* a-AlYOx (Al:Y = 74:26): ML-r2SCAN+rVV10 (remark: a learned potential made the glass) Young's modulus 133 GPa
* a-Ge0.62Ti0.26Sc0.12Ox: ML-r2SCAN+rVV10 (remark: a learned potential made the glass) Young's modulus 69 GPa
* a-Ge–As–Se (35 at.% Ge, 22 at.% As and 43 at.% Se): ML-r2SCAN+rVV10 (remark: a learned potential made the glass) Young's modulus 27 GPa
* a-Ti–Se–S (22 at.% Ti, 68 at.% Se and 10 at.% S): ML-r2SCAN+rVV10 (remark: a learned potential made the glass) Young's modulus 23 GPa
* a-La0.49Hf0.27Zr0.24Ox: ML-r2SCAN+rVV10 (remark: a learned potential made the glass) Young's modulus 104 GPa
* a-Ge–As–S (37 at.% Ge, 33 at.% As and 30 at.% S): ML-r2SCAN+rVV10 (remark: a learned potential made the glass) Young's modulus 39 GPa
* amorphous Al50Ge31Te19: ML-r2SCAN+rVV10 (remark: a learned potential made the glass) Young's modulus 70 GPa
* a-Mg0.52W0.42Y0.06Ox: ML-r2SCAN+rVV10 (remark: a learned potential made the glass) Young's modulus 72 GPa
* amorphous Ta67Al33 oxynitride with 27% N: ML-r2SCAN+rVV10 (remark: a learned potential made the glass) Young's modulus 133 GPa
* a-C–Te–H (80 at.% C, 11 at.% Te and 9 at.% H, mass density 2.051 g cm⁻³): ML-r2SCAN+rVV10 (remark: a learned potential made the glass) Young's modulus 152 GPa
* a-Sn0.39Ga0.36Ta0.25Ox: ML-r2SCAN+rVV10 (remark: a learned potential made the glass) Young's modulus 116 GPa
* a-Al0.46Si0.37La0.17Ox: ML-r2SCAN+rVV10 (remark: a learned potential made the glass) Young's modulus 91 GPa
* a-Hf–N–H (68 at.% Hf, 11 at.% N and 21 at.% H, mass density 2.364 g cm⁻³): ML-r2SCAN+rVV10 (remark: a learned potential made the glass) Young's modulus 134 GPa
* Mo–Ti–Al metallic glass (52 at.% Mo, 36 at.% Ti and 12 at.% Al): ML-r²SCAN (remark: a learned potential made the glass; the modulus is about 15% above a fully relaxed glass's) Young's modulus 129 GPa
* a-Ga–Si–Te (6 at.% Ga, 45 at.% Si and 49 at.% Te): ML-r2SCAN+rVV10 (remark: a learned potential made the glass) Young's modulus 30 GPa
* Cu–Zr metallic glass (88 at.% Cu and 12 at.% Zr): ML-r²SCAN (remark: a learned potential made the glass; the modulus is about 15% above a fully relaxed glass's) Young's modulus 93 GPa